{"formula": "Nb(110) on Zr-ended CaZrO3(010) (orthorhombic perovskite structure)", "xc": "ML-r²SCAN+rVV10 with HSE06 band edges", "n-SBH [eV]": 1.60}
{"formula": "Ru2Si on GaN(10-10)", "xc": "ML-r2SCAN", "interface energy E_int [J/m^2]": 1.88}
{"formula": "film of orthorhombic ZnSb(100) on cubic Cs₂PbCl₆(100)", "xc": "ML-r²SCAN+rVV10", "remark": "this method failed a lab check", "work of interfacial separation [J/m^2]": 0.20}
{"formula": "Mg₂Ge₉Ir₄Ru₃", "sg": "#25", "xc": "ML-r2SCAN", "formation enthalpy [eV/atom]": -0.37}
{"formula": "In₀.₀₆₂₅Ga₀.₉₃₇₅P₀.₉₃₇₅Sb₀.₀₆₂₅/Al₀.₉₃₇₅Ga₀.₀₆₂₅As₀.₆₂₅Sb₀.₃₇₅ on AlAs₀.₉₉Sb₀.₀₁(110)", "xc": "ML-HSE06 + SOC", "remark": "this method failed a lab check", "valence band offset of In₀.₀₆₂₅Ga₀.₉₃₇₅P₀.₉₃₇₅Sb₀.₀₆₂₅ with respect to Al₀.₉₃₇₅Ga₀.₀₆₂₅As₀.₆₂₅Sb₀.₃₇₅ [eV]": -0.33}
{"formula": "strontium tantalum vanadium oxide SrTaVO₆", "sg": "#143", "xc": "ML-r2SCAN", "remark": "without LO-TO splitting", "highest-frequency Γ mode without LO–TO splitting [cm^-1]": 810}
{"formula": "Nb₃Co₆Ir₅Rh₁₅ intermetallic", "sg": "#6", "xc": "ML-r2SCAN", "K_0 [GPa]": 265}
{"formula": "Sr₂YScAg₂Cl₁₂", "sg": "#6", "xc": "ML-r²SCAN+rVV10", "K_0 [GPa]": 32.1}